Surrogate-model predictions

CuZn(110) on CaWO4(001) (scheelite structure) by ML-r²SCAN+rVV10 (remark: this method failed a lab check: a work of adhesion's change between two substrates) -> interface separation energy 0.44 J/m2
Ru(0001) on top of NbB(111) (CrB type) by ML-r²SCAN+rVV10 (remark: this method has passed no lab check, and failed one on pairs that react) -> interface separation energy 5.29 J/m2
Cu(111) on top of Ta-terminated Ta₂B(001) (CuAl2 type) by ML-r²SCAN+rVV10 (remark: this method has passed no lab check, and failed one on pairs that react) -> interface separation energy 4.12 J/m2
orthorhombic Ti₃B₄(001) on a trigonal Co₂AlSi₂(112̄0) substrate by ML-r²SCAN+rVV10 -> work of separation per unit area 3.27 J/m2